ML estimates (not simulated directly)

trigonal Y2AlGe3O12 (space group No. 143) was studied in ML-r2SCAN+U and HSE06, where its maximum longitudinal piezoelectric coefficient d_33* equals 9.1 pC/N.

Within ML-DFT-r2SCAN, tetragonal Li2GaAsS4 (space group No. 82) is found to have a maximum longitudinal piezoelectric coefficient d_33* of 6.2 pC/N.

K5Nd4Si4O16F (space group I-4) was studied in ML-DFT-r2SCAN, where its maximum longitudinal piezoelectric coefficient d_33* equals 0.9 pC/N.

triclinic Ge3RuSe12 (space group No. 1) was studied in ML-r2SCAN+rVV10 and r2SCAN, where its maximum longitudinal piezoelectric coefficient d_33* equals 10.6 pC/N.

SbO2H (space group Cc) was studied in ML-DFT-r2SCAN, where its maximum longitudinal piezoelectric coefficient d_33* equals 32.9 pC/N.

trigonal Ca3CdGe5O14 (space group No. 150) was studied in ML-DFT-r2SCAN, where its maximum longitudinal piezoelectric coefficient d_33* equals 1.9 pC/N.

rhombohedral CoZr2SnO6 (space group No. 146) was studied in ML-r2SCAN+U and HSE06, where its maximum longitudinal piezoelectric coefficient d_33* equals 20.9 pC/N.

Within ML-DFT-r2SCAN, monoclinic Al5O3(PO4)3 (space group No. 5) is found to have a maximum longitudinal piezoelectric coefficient d_33* of 3.8 pC/N.

Within ML-r2SCAN+rVV10 and r2SCAN, trigonal Ge3TeSe2 (space group No. 156) is found to have a maximum longitudinal piezoelectric coefficient d_33* of 86.2 pC/N.

orthorhombic Sn2O3(SO4) (space group No. 31) was studied in ML-r2SCAN+rVV10 and r2SCAN, where its maximum longitudinal piezoelectric coefficient d_33* equals 8.7 pC/N.

Within ML-r2SCAN+rVV10 and r2SCAN, Zn2SSe (space group R3m) is found to have a maximum longitudinal piezoelectric coefficient d_33* of 0.8 pC/N.

Within ML-r2SCAN+rVV10 and r2SCAN, cubic Zn3BeS4 (space group No. 215) is found to have a maximum longitudinal piezoelectric coefficient d_33* of 0.6 pC/N.